At the ML-DFT-r2SCAN level, Mn at infinite dilution in W (Pm3̄n, #223) shows an E_sol relative to the pure solute element of 0.48 eV.
At the ML-r2SCAN+rVV10 with HSE06 band edges level, BaF₂(110) on NbO₂(100) shows a VBO (BaF₂ relative to NbO₂) of -5.03 eV.